At the ML-DD-RSH-CAM level, Sb on the Sn site in ordered Sn0.75Ge0.25O2 [Immm] (remark: further charges may be stable) shows an E(+/0) - E_VBM of 4.12 eV.